Surrogate-model predictions

Q: What does surrogate r2SCAN+rVV10 give for the cubic VTc(110)/rhombohedral PtCoO$_2$(01$\bar{1}$2) interface?
A: The work of separation is 3.72 J m⁻².

Task: estimate the surrogate r2SCAN+rVV10 result for the orthorhombic VB(001)/cubic DyH$_2$(111) interface.
Answer: work of separation 2.66 J m⁻²

Task: estimate the surrogate r2SCAN+rVV10 result for Imm2 Cu2GeTe3(010) on P3121 Te(10-10) (remark: this method failed a lab check: work of separation).
Answer: work of separation 0.45 J m⁻²

Task: estimate the surrogate r2SCAN+rVV10 result for the monoclinic ZrTe$_3$(10$\bar{1}$)/TiSi$_2$(111) (Fddd) interface.
Answer: work of separation 0.84 J m⁻²